Calculated results with some random noise added

## diamond cubic Si, Sn on Si's site next to Sn on Si's site
approximate HSE06 results
energy gain upon Sn_Si(0) + Sn_Si(0) → Sn_Si–Sn_Si(0): -0.1 eV

## zinc-blende GaAs, substitutional Mg on the Ga site immediately neighbouring Mg at a site normally held by Ga
approximate HSE06 results
binding energy of the neutral pair: -0.26 eV

## HfO2 (P21/c), Mg on the Hf site paired with a Hf vacancy carrying total charge -6, monoclinic
approximate HSE06 results
remark: The guest and the vacancy have formal charges of one sign, so they may repel, and be kept together only by the definition
activation energy for migration (along [0 0 1]): 2.5 eV

## HfZrO4, Ga on interstitial sites [+1], ordered ferroelectric
approximate r2SCAN results
activation energy for migration (along [1 0 0]): 1.62 eV

## β-Ga2O3 (C2/m), complex of germanium in place of one gallium atom and nitrogen replacing an oxygen atom
approximate HSE06 results
+1/0 thermodynamic level (from VBM): 1.66 eV

## Y2O3 (Ia-3), interstitial Ni diffusion, bixbyite, charge 0
approximate HSE06 results
migration energy (in all three dimensions): 1.72 eV

## wurtzite GaN (P63mc), As on N's site next to S on N's site
approximate HSE06 results
location of ε(+2/+1) above the valence band edge: -0.1 eV

## α-Al2O3, interstitial O immediately neighbouring the O interstitial
approximate HSE06 results
binding energy (positive if they attract) (O_i(-2) + O_i(0) → O_i–O_i(-2)): 1 eV

## 4H-SiC, N_C-Sc_Si complex
approximate HSE06 results
fixed-charge binding energy (q = 0): 1.45 eV

## monoclinic ZrO2, Mg_Zr-N_O complex
approximate HSE06 results
E(0/-3) − E_VBM: 3.33 eV

## diamond, complex of N replacing a C atom and an O_C substitution
approximate HSE06 results
location of ε(+1/0) above the valence band edge: 2.55 eV

## Y3Al5O12, W_i, q = +2, garnet, unpaired electrons: 2
approximate HSE06 results
rate-limiting migration barrier (in all three dimensions): 1.18 eV

## anatase TiO2, nearest-neighbor pair of a N_O substitution and Mg substituting for Ti
approximate HSE06 results
association energy for Mg_Ti(-2) + N_O(+2) → Mg_Ti–N_O(0): 0.3 eV

## low quartz (SiO2), single Ga atom replacing Si and an interstitial H atom on neighbouring sites
approximate HSE06 results
binding energy of the pair in charge state +1: 0.5 eV

## wurtzite AlN, Li on the Al site paired with substitutional Mg on the Al sublattice
approximate HSE06 results
defect-pair binding energy for Li_Al(+1) + Mg_Al(0) → Li_Al–Mg_Al(+1): 0.52 eV

## bulk 2H-WSe2, complex of chlorine at a selenium site and rhenium on the tungsten site
approximate HSE06 results
remark: at or just beyond a band edge in HSE06
0/-1 level relative to the VBM: 1.68 eV

## h-BN (P63/mmc), Al_B substitution
approximate HSE06 results
remark: some electrons of Al_B(-2) may be the host's own
transition level above valence band (0/-2): 5.81 eV

## CdTe (F-43m), Ti interstitial [+2], zinc-blende, unpaired electrons: 2
approximate r2SCAN results
migration energy (in all three dimensions): 0.93 eV

## α-Ge, nearest-neighbour pair of Sn substituting for Ge and a single Sn atom replacing Ge
approximate HSE06 results
binding energy (positive if they attract) (Fermi level at mid-gap): -0.35 eV

## rock-salt MgO, B on Mg's site next to Na on Mg's site
approximate HSE06 results
binding energy (attraction positive) for B_Mg(-1) + Na_Mg(-1) → B_Mg–Na_Mg(-2): -0.2 eV

## zinc-blende ZnSe, nearest-neighbor pair of a H atom at an interstitial site and a H interstitial
approximate HSE06 results
thermodynamic charge transition level (+2/0) from the valence band: 0.01 eV

## InGaZnO4 (P2/m), Ag in interstitial configuration [+2], ordered crystalline, unpaired electrons: 1
approximate r2SCAN results
remark: In r2SCAN a form with the displaced host atom further from the guest, or the host further rearranged, lies up to 0.2 eV below the lowest compact form
migration enthalpy (along [0 1 0]): 0.54 eV

## rhombohedral LaAlO3 (R-3c), complex of a N_O substitution and strontium at a lanthanum site
approximate HSE06 results
remark: the host may rearrange around N_O–Sr_La(+1); the host may rearrange around N_O(+2)
energy gain upon N_O(+2) + Sr_La(-1) → N_O–Sr_La(+1): 0.21 eV

## zircon-type HfSiO4, Al_Si-N_O pair
approximate HSE06 results
remark: the host may rearrange around Al_Si–N_O(+2)
E(+3/+2) − E_VBM: 1.89 eV